Surrogate-model predictions

1. Nb3Si2 (100) on Ca3SnO (110): estimated r2SCAN+rVV10 (remark: this method failed a lab check: work of separation) work of separation W_sep 1.88 J/m^2
2. P63/mmc Ti2AlN(0001) on I41/a SrWO4(001): estimated r2SCAN+rVV10 (remark: this method failed a lab check: work of separation) work of separation W_sep 2.02 J/m^2